Estimates for ideal, clean interfaces

ZrSi2(021) (Cmcm) grown on VB(010) (Cmcm)
functional: ML-predicted r2SCAN+rVV10
work of separation W_sep: 4.31 J/m^2

Pm-3m Cu3Au(100) on R-3m Y2C(0001)
functional: ML-predicted r2SCAN+rVV10
work of separation W_sep: 3.01 J/m^2

IrSi(010) (Pnma) grown on V(110) (Im-3m)
functional: ML-predicted r2SCAN+rVV10
work of separation W_sep: 4.99 J/m^2

La2GeI2(0001) (R-3m) grown on PdS2(001) (Pbca)
functional: ML-predicted r2SCAN+rVV10
work of separation W_sep: 0.27 J/m^2

Hf(0001)/MoSi-terminated Mo3Si(001) (A15 structure) stack
functional: ML-predicted r2SCAN+rVV10
remark: this method has passed no lab check, and failed one on pairs that react
work of separation W_sep: 4.2 J/m^2

Hf5Ge3(10-11) (P6_3/mcm) grown on Mo2GaC(0001) (P6_3/mmc)
functional: ML-predicted r2SCAN+rVV10
work of separation W_sep: 4.17 J/m^2

Cu(111) (Fm-3m) grown on Ti3AlN(100) (Pm-3m)
functional: ML-predicted r2SCAN+rVV10
work of separation W_sep: 3.14 J/m^2

I4/mmm In(101) on P-3m1 Ag2F(01-11)
functional: ML-predicted r2SCAN+rVV10
work of separation W_sep: 1.28 J/m^2

ZrRh3(111) (Pm-3m) grown on ZrIr3(100) (Pm-3m)
functional: ML-predicted r2SCAN+rVV10
work of separation W_sep: 4.96 J/m^2

CoAl(110) (Pm-3m) grown on CsICl2(01-12) (R-3m)
functional: ML-predicted r2SCAN+rVV10
remark: this method failed a lab check: work of separation
work of separation W_sep: 1.56 J/m^2

Pm-3m AuZn(111) on Fd-3m Pd13Te3(111)
functional: ML-predicted r2SCAN+rVV10
work of separation W_sep: 3.26 J/m^2

P4/nmm ZrS(001) on Pnma SrRuO3(010)
functional: ML-predicted r2SCAN+rVV10
work of separation W_sep: 2.31 J/m^2

P-6m2 LiPd(0001) on R-3m TlBiS2(0001)
functional: ML-predicted r2SCAN+rVV10
remark: this method failed a lab check: work of separation
work of separation W_sep: 0.64 J/m^2

Mo(110) on LiAlO2(100) (γ-LiAlO2 structure)
functional: ML-predicted r2SCAN+rVV10
remark: this method failed a lab check: a work of adhesion's change between two substrates
work of separation W_sep: 1.17 J/m^2

RuB2(001) (Pmmn) grown on SrZnO2(001) (Pnma)
functional: ML-predicted r2SCAN+rVV10
remark: this method failed a lab check: work of separation
work of separation W_sep: 1.76 J/m^2

Be(0001)/TaC(001) (rock salt structure) stack
functional: ML-predicted r2SCAN+rVV10
remark: this method has passed no lab check, and failed one on pairs that react
work of separation W_sep: 2.07 J/m^2